# Approximate values from a learned model for real and hypothetical materials (not first-principles results)

ML-DFT-r2SCAN run on ZnGaAlGeN4 (I-4) finished: mh = 1.20 m_e